Values estimated by a neural network for possibly hypothetical materials (not simulated directly):

A neutral O-site vacancy in CsSb$_{3}$O$_{8}$ (P$\bar{3}$m1, trigonal) (O-rich conditions) was studied in ML-r2SCAN meta-GGA, where its E$_{form}$ equals 3.1 eV.
Within ML-r2SCAN meta-GGA, a-Si-Ta-Al-O-N (cation ratio Si:Ta:Al = 46:31:23, N/(N+O) = 0.38) (remark: a learned potential made the glass) is found to have a ΔE$_{form}$ of -2.2 eV per atom.
Within ML-r2SCAN+rVV10 with HSE06 band edges, a Mg-for-In substitution in In$_{2}$Ag$_{2}$TeSe$_{3}$ (C2, monoclinic) (optimal growth conditions for forming the defect) (remark: further charges may be stable) is found to have a ΔH$_{f}$ (E$_{F}$ = E$_{VBM}$ + E$_{g}$/2) of 0.7 eV.
Within ML-HSE06 + spin-orbit coupling, the junction between In$_{0.75}$Ga$_{0.25}$As$_{0.9375}$Sb$_{0.0625}$ and Ga$_{0.25}$Al$_{0.75}$As on a (001) GaAs substrate (remark: this method failed a lab check) is found to have a ΔE$_{v}$ (first layer relative to the second layer) of 0.8 eV.
P-3m1 CaZn2P2(0001) on Fm-3m Cs2PtCl6(110) was studied in ML-r2SCAN+rVV10 (remark: this method failed a lab check), where its ideal work of separation equals 0.3 J m⁻².
amorphous Ge71Sr24Ta5 oxide was studied in ML-r2SCAN meta-GGA (remark: a learned potential made the glass), where its estimated E$_{g}$ (with band tails) equals 3.6 eV.
Within ML-r2SCAN+rVV10, a-AlBSnO$_{x}$ (Al:B:Sn = 41:32:27) (remark: a learned potential made the glass) is found to have a ρ of 4.0 g/cm³.
Within ML-r2SCAN on a learned potential's paths, P$_{i}$ migration in LiCa$_{3}$ZnP$_{3}$O$_{12}$ (P2$_{1}$2$_{1}$2$_{1}$, orthorhombic) (ion charge: 2, path: the easiest) is found to have a migration energy ΔE$_{m}$ of 1.0 eV.